Estimates for ideal, clean interfaces

1. film of Ce (111) on Y₂SiO₅ (001) (X2 oxyorthosilicate structure): surrogate r2SCAN+rVV10 (remark: this method failed a lab check: a work of adhesion's change between two substrates) work of interfacial separation per unit area 1.55 J/m^2
2. Fm-3m NdTe(100) on Cmcm Nb2B3(010): surrogate r2SCAN+rVV10 interface separation energy 2.15 J/m^2
3. Pnma PdGe(101) on Fm-3m Al(100): surrogate r2SCAN+rVV10 interface separation energy 2.36 J/m^2
4. YB₁₂ (110) [Fm-3m]/Ca (100) [Fm-3m] stack: surrogate r2SCAN+rVV10 interface separation energy 2.6 J/m^2
5. Pb (111) [Fm-3m]/NaH (100) [Fm-3m] stack: surrogate r2SCAN+rVV10 (remark: this method failed a lab check: work of separation) interface separation energy 0.36 J/m^2
6. HoS (100) [Fm-3m]/TiSi (110) [Pnma] stack: surrogate r2SCAN+rVV10 interface separation energy 1.46 J/m^2
7. Hf₂N₂S (0001) [P-3m1]/MgO₂H₂ (0001) [P-3m1] stack: surrogate r2SCAN+rVV10 interface separation energy 0.51 J/m^2
8. ZrW₂ (111) [Fd-3m]/ZnSb₂O₆ (101) [P4₂/mnm] stack: surrogate r2SCAN+rVV10 (remark: this method failed a lab check: work of separation) interface separation energy 4.33 J/m^2
9. P4/mmm NbRu(101) on Pnma Cr3C2(101): surrogate r2SCAN+rVV10 interface separation energy 4.91 J/m^2
10. PrMg₂ (100) [Fd-3m]/NaMgAs (101) [P4/nmm] stack: surrogate r2SCAN+rVV10 (remark: this method failed a lab check: work of separation) interface separation energy 1.19 J/m^2
11. NiF₂ (100) [P4₂/mnm]/FeSi (110) [P2₁3] stack: surrogate r2SCAN+rVV10 interface separation energy 0.84 J/m^2
12. VB₂ (10-12) [P6/mmm]/SiC₂N₄ (100) [Pn-3m] stack: surrogate r2SCAN+rVV10 (remark: this method failed a lab check: work of separation) interface separation energy 1.56 J/m^2
13. film of CoAl (110) on PdSi (111) (MnP structure): surrogate r2SCAN+rVV10 (remark: this method has passed no lab check, and failed one on pairs that react) work of interfacial separation per unit area 3.39 J/m^2
14. film of Sb (0001) on PbF₂ (111) (fluorite structure): surrogate r2SCAN+rVV10 (remark: this method failed a lab check: a work of adhesion's change between two substrates) work of interfacial separation per unit area 0.31 J/m^2
15. film of Ca (001) on VN (001) (rock salt structure): surrogate r2SCAN+rVV10 (remark: this method has passed no lab check, and failed one on pairs that react) work of interfacial separation per unit area 1.47 J/m^2
16. TaTe₂ (20-1) [C2/m]/Cs₂ZrCl₆ (111) [Fm-3m] stack: surrogate r2SCAN+rVV10 (remark: this method failed a lab check: work of separation) interface separation energy 0.26 J/m^2
17. SrO (100) [Fm-3m]/CuCl (100) [F-43m] stack: surrogate r2SCAN+rVV10 interface separation energy 0.95 J/m^2
18. film of Sr (111) on SiC (11−20) (4H structure): surrogate r2SCAN+rVV10 (remark: this method failed its lab check) work of interfacial separation per unit area 2.12 J/m^2
19. Xe (111) [Fm-3m]/SrH₂ (100) [Pnma] stack: surrogate r2SCAN+rVV10 interface separation energy 0.19 J/m^2
20. CuPN₂ (101) [I-42d]/MgF₂ (100) [P4₂/mnm] stack: surrogate r2SCAN+rVV10 interface separation energy 0.87 J/m^2
21. NbRu (111) [P4/mmm]/Ga (001) [Cmce] stack: surrogate r2SCAN+rVV10 interface separation energy 3.95 J/m^2
22. MoN (10-10) [P6₃mc]/Rb₂HgO₂ (001) [I4/mmm] stack: surrogate r2SCAN+rVV10 (remark: this method failed a lab check: work of separation) interface separation energy 0.34 J/m^2
23. Fd-3m LiGa(110) on Fd-3m MgCu2(111): surrogate r2SCAN+rVV10 interface separation energy 2.24 J/m^2
24. Pa-3 PdAs2(110) on P6/mmm LaGa2(10-11): surrogate r2SCAN+rVV10 interface separation energy 2 J/m^2